A fitted model's guesses for possibly hypothetical materials:

With ML-r2SCAN, we obtain for intermetallic Mn₄CoPd₃ [No. 38] a G-modulus of 62 GPa.

With ML-r2SCAN, we obtain for Y₃La₃CaSrBa₁₆ [No. 11] a free-carrier plasma frequency of 0.99 eV.

With ML-r2SCAN, we obtain for the (111) surface of Cu2HgGeO4 [Fmm2] a surface energy per unit area of 0.45 J/m².

Calculations on a SnO (001) [P4/nmm]/CuAlTe₂ (001) [I4̄2d] stack with ML-r2SCAN+rVV10 with HSE06 band edges yield a ΔEv (film relative to the substrate) of 0.97 eV.

With ML-HSE06, we obtain for the Zn_Li defect in alpha-lithia (remark: further charges may be stable) an ε(0/+) − Ev of 5.75 eV.

With ML-r2SCAN, we obtain for MnCr2Se3S [Cm] an electron band mass of 1.56 m_e.

Calculations on the junction between In₀.₄₃₇₅Al₀.₅₆₂₅As and MgS on a (001) In₀.₁₂₅Ga₀.₈₇₅As substrate with ML-HSE06 + SOC (remark: this method failed a lab check) yield a ΔEc (second layer relative to the first layer) of 0.30 eV.

Calculations on the junction between In₀.₈₁₂₅Al₀.₁₂₅Ga₀.₀₆₂₅As and In₀.₄₃₇₅Al₀.₅₆₂₅As on a (001) GaAs substrate with ML-HSE06 + SOC (remark: this method failed a lab check) yield a ΔEv (first layer relative to the second layer) of 0.36 eV.